ML-r2SCAN meta-GGA predicts that BiCaO2F in P4mm has an estimated minimum direct energy gap of 2.8 eV.
ML-HSE06 hybrid DFT gives triclinic C₈H₁₂ClNO₃ in P1 an estimated minimum direct energy gap of 4.5 eV.
ML-HSE06 hybrid DFT predicts that orthorhombic AlGeMgO₆Y in Ibca has an estimated minimum direct energy gap of 5.4 eV.
ML-r2SCAN+rVV10 gives monoclinic C₄H₃CuBr₂N₂ in P2₁/c an estimated minimum direct energy gap of 1.0 eV.
ML-HSE06 hybrid DFT predicts that tetragonal CsCu₂F₁₂GaV in P4/mmm has an estimated minimum direct energy gap of 3.2 eV.
ML-HSE06 hybrid DFT gives triclinic C₁₆H₁₄N₄MgO₆S₄ in P1̄ an estimated minimum direct energy gap of 3.2 eV.
ML-HSE06 hybrid DFT predicts that orthorhombic GeMnS₂Se₂Te₂ in Fmm2 has an estimated minimum direct energy gap of 0.7 eV.
ML-r2SCAN+rVV10 gives monoclinic LaNaS₄Sr₂ in P2/m an estimated minimum direct energy gap of 2.3 eV.
ML-GW (G0W0 from r2SCAN) predicts that monoclinic Bi₂O₄Pb in P2₁ has an estimated minimum direct energy gap of 3.5 eV.
ML-r2SCAN meta-GGA predicts that monoclinic H₈Na₂RbZr in P2/m has an estimated minimum direct energy gap of 1.3 eV.
ML-r2SCAN+U gives triclinic GaO₆Si₂Ti in P1 an estimated minimum direct energy gap of 1.7 eV.
ML-GW (G0W0 from r2SCAN) gives HgBeSe2 in I-42d an estimated minimum direct energy gap of 2.0 eV.
ML-HSE06 hybrid DFT gives BaMg2NiH8 in P-3m1 an estimated minimum direct energy gap of 2.4 eV.
ML-HSE06 hybrid DFT gives Cs8SnTe6 in Pmn21 an estimated minimum direct energy gap of 1.9 eV.
ML-HSE06 hybrid DFT predicts that rhombohedral Cd₃Mo₅O₁₀S₂₄Th₄V₆ in R3̄ has an estimated minimum direct energy gap of 1.5 eV.
ML-r2SCAN meta-GGA predicts that orthorhombic FrK₃S₂ in Pmc2₁ has an estimated minimum direct energy gap of 2.6 eV.
ML-r2SCAN meta-GGA gives orthorhombic O₇P₂PbPd in Pnma an estimated minimum direct energy gap of 1.2 eV.
ML-r2SCAN+U+rVV10 gives monoclinic Br₅GeInPb in C2/c an estimated minimum direct energy gap of 2.5 eV.
ML-r2SCAN+rVV10 predicts that triclinic C₁₂H₁₂CuTa₂O₇S in P1̄ has an estimated minimum direct energy gap of 1.8 eV.
ML-r2SCAN+D4 predicts that Cs4CaIn2As4 in Pccm has an estimated minimum direct energy gap of 1.2 eV.
ML-r2SCAN+rVV10 predicts that orthorhombic La₂NiSe₆Sn in Pmn2₁ has an estimated minimum direct energy gap of 0.6 eV.
ML-HSE06 hybrid DFT predicts that Mg7MnSi4O16 in P-1 has an estimated minimum direct energy gap of 4.6 eV.
ML-r2SCAN+rVV10 predicts that Ce2TeI2Br2 in R-3m has an estimated minimum direct energy gap of 1.1 eV.
ML-r2SCAN meta-GGA predicts that tetragonal CdMgSb₂Zn in I4₁/acd has an estimated minimum direct energy gap of 0.4 eV.
ML-HSE06 hybrid DFT predicts that monoclinic ClRuTe₃ in C2/c has an estimated minimum direct energy gap of 1.2 eV.
ML-r2SCAN meta-GGA predicts that BaCaSe2 in P4/n has an estimated minimum direct energy gap of 2.5 eV.
ML-r2SCAN meta-GGA gives CsGaMo2O8 in P-3m1 an estimated minimum direct energy gap of 4.6 eV.
ML-HSE06 hybrid DFT predicts that rhombohedral OSSr₂ in R3̄m has an estimated minimum direct energy gap of 4.0 eV.
ML-HSE06 hybrid DFT gives triclinic BaP₄Rh₂S₁₄ in P1̄ an estimated minimum direct energy gap of 2.5 eV.
ML-HSE06 hybrid DFT gives orthorhombic Br₄K₃Tl in Cmmm an estimated minimum direct energy gap of 4.7 eV.
ML-HSE06 hybrid DFT gives rhombohedral HoSbSe₃ in R3̄m (remark: 4f levels left out) an estimated minimum direct energy gap of 1.3 eV.
ML-HSE06 hybrid DFT predicts that orthorhombic AsGeMgSSe₂ in Pnma has an estimated minimum direct energy gap of 1.4 eV.